Estimates, from a fitted model

Columns: ML-estimated atomic volume Ω [Å³]; ML-estimated formation enthalpy [eV/atom]; ML-estimated thermal conductivity k [W/(m K)]
KIF6 16.15, -1.93, 0.72
EuGeO11SbSr5 15.04, -2.92, 2.12
GaCuCBr4O 27.8, -0.79, 0.99
Ba2Nd0.81Mn0.19MoO6 14.96, -2.94, 1.85
GdGeIr 18.88, -0.95, 4.79
H6HgO6Sr2 11.15, -1.57, 1.89
Cs6NbVS8 35.0, -1.39, 0.62
GeLa3N 25.0, -1.11, 11.5
Cu4Gd8O21Sr5 13.68, -3.02, 2.09
CoKO7P2 12.88, -2.31, 2.99
CuPRbSe3 27.0, -0.60, 0.77
BGdS3 19.45, -1.45, 1.83
CrFNa3O4 14.04, -2.14, 1.91
MgCdC4Se4N4 21.8, 0.05, 2.04
As2H2Ni2O10Pb 11.34, -1.31, 2.18
Cd0.82Ni0.18S 22.4, -0.67, 2.05
As3Rb5Sn 37.0, -0.54, 0.69
NdAgS2 22.3, -1.54, 1.01
YCdBiCl4O8 17.41, -1.22, 1.04
LaO12V5 12.30, -2.70, 1.93
Ga7NiW3 15.15, -0.14, 7.8
Mn1.4P2Pd1.6O8 (space group P21/c, no. 14) 12.35, -2.04, 4.29
LiO6Pr2Ru 12.03, -2.68, 2.29
Nd9O5W5 20.7, -1.33, 4.45